Estimated by a model fitted to DFT

We ran ML-estimated HSE06 on the nearest-neighbour configuration of one Be atom in an interstitial position and the Ni_Si substitutional defect in 3C-SiC [F-43m] (remark: shallow levels aren't counted) and found that its (+1/0) level measured from the valence band maximum is 0.65 eV. We ran ML-estimated HSE06 on the F_O-Li_i pair in theta-Al2O3 [C2/m] and found that its equilibrium binding energy at the valence band's top is -0.56 eV. We ran ML-HSE06 on a nearest-neighbor pair of scandium on the gallium site and hafnium in place of one gallium atom in wurtzite GaN [P63mc] and found that its charge-conserving binding energy for Hf_Ga(+1) + Sc_Ga(0) → Hf_Ga–Sc_Ga(+1) is 0.1 eV. When C at a site normally held by O next to a single Zr vacancy in monoclinic ZrO2 is calculated with ML-predicted HSE06, the energy released by the reaction C_O(+4) + v_Zr(-4) → C_O–v_Zr(0) is 5.59 eV. When a complex of carbon on the lanthanum site and interstitial copper in hexagonal La2O3 is calculated with surrogate HSE06, the pair binding energy at total charge +2 is 1.03 eV. When a Cu_i interstitial beside an extra, interstitial copper atom in HfO2 [Pca21] is calculated with ML-predicted HSE06, the binding energy (positive if they attract) (Cu_i(-3) + Cu_i(-1) → Cu_i–Cu_i(-4)) is 0.53 eV. We ran estimated HSE06 on B on Si's site next to Lu on Si's site in low quartz (SiO2) and found that its fixed-charge binding energy (q = -1) is 1.34 eV. When N at a site normally held by Ge directly beside the B-on-Si substitution in SiGe, ordered as zinc blende (the real alloy is random) is calculated with ML-predicted HSE06 (remark: shallow levels aren't counted), the 0/-1 thermodynamic level (from VBM) is 0.75 eV.